Predictions of a model fitted to DFT for real and hypothetical materials.

ML-r2SCAN run on Ba2Ru3O8 in C2/m (remark: without LO-TO splitting) finished: highest optical phonon frequency at Γ = 636 cm^-1
ML-r2SCAN run on C8H11N3O4 in P21, #4 (remark: without LO-TO splitting) finished: highest optical phonon frequency at Γ = 3414 cm^-1
ML-r²SCAN+rVV10 run on potassium triiodide (KI3) in Pnma, #62 (remark: without LO-TO splitting) finished: highest optical phonon frequency at Γ = 157 cm^-1
ML-r²SCAN and r²SCAN+rVV10 run on Rb3Cu4Hg5I6Cl11 in I-4 finished: ion-clamped dielectric constant = 4.4
ML-r2SCAN run on K2Ni3Ge5O14 in P-1, #2 finished: ΔH_f = -1.7 eV atom⁻¹
ML-r²SCAN with HSE06's shift run on amorphous Si91Zr9 oxynitride with 46% N (remark: a learned potential made the glass; this method failed a lab check) finished: predicted E_g (Tauc) = 3.9 eV
ML-r²SCAN with HSE06 band edges run on PtO2 in Pnnm, N on O's site (remark: further charges may be stable) finished: acceptor ionization energy (0/-1) = 1.9 eV
ML-r2SCAN run on amorphous Al53Ti27La20 oxide (remark: a learned potential made the glass) finished: low-frequency dielectric constant = 16
ML-r2SCAN run on potassium tin niobium oxide K2SnNb3O9 in P3m1, #156 finished: predicted band gap = 0.0 eV
ML-r2SCAN run on nickel platinum silicide Ni12Pt2Si7 in P-6, #174, V_{Pt} (q = 0), Pt-rich finished: defect formation enthalpy ΔH_f = 0.7 eV
ML-r²SCAN+rVV10 run on amorphous Si0.92Hf0.08O2 (remark: a learned potential made the glass) finished: ρ = 2.7 g/cc
ML-r2SCAN run on H in Ni at 450 K finished: GB segregation free energy = -0.3 eV